1. a-B0.45Al0.41Ge0.08P0.06Ox: ML-r2SCAN+rVV10 (remark: a learned potential made the glass) ΔE_form -2.70 eV per atom
2. C49 HfGe2(021)/tetragonal Y2BiO2(103): ML-r2SCAN+rVV10 (remark: this method failed a lab check) work of separation (WoS) 1.11 J/m²
3. 1L BiOCl/Re(0001): ML-r2SCAN+rVV10 with HSE06 band edges (remark: this method failed a lab check) Schottky barrier height for electrons -0.35 eV
4. Al2O3 (space group R-3c), Mg-for-Al substitution (Mg_Al), at the chemical potential limit most favorable to the defect: ML-r2SCAN with HSE06 band edges (remark: further charges may be stable) defect formation energy E^f for a mid-gap Fermi level -0.51 eV
5. SnPtSe4 (space group Cmmm): ML-r²SCAN me* 0.38 mₑ
6. Ta4MgLaSr10Sb9O9 (space group Pm): ML-r2SCAN+rVV10 G-modulus 30.0 GPa
7. AlSHSe (space group Cm): ML-r2SCAN+D4 predicted energy gap 2.92 eV
8. a-TeNbOx (Te:Nb = 77:23): ML-r²SCAN (remark: a learned potential made the glass) static relative permittivity εr 26.1
9. Ga2ZnO4 (space group Fd-3m), Al-for-Zn substitution (Al_Zn): ML-HSE (remark: further charges may be stable) donor level (+1/0) above Ev 4.46 eV
10. Ti9LiMg2N12 (space group R3m): ML-r²SCAN bulk modulus B0 246 GPa
11. CsCrP2TeS6 (space group P21/m): ML-r2SCAN+rVV10 (remark: without LO-TO splitting) ω_max(Γ) 614 cm^-1
12. ordered In1.75Ga0.25O3 (space group C2/c), Ge-for-Ga substitution (Ge_Ga), at the chemical potential limit most favorable to the defect: ML-r2SCAN with HSE06 band edges (remark: further charges may be stable) defect formation energy E^f for a mid-gap Fermi level -1.29 eV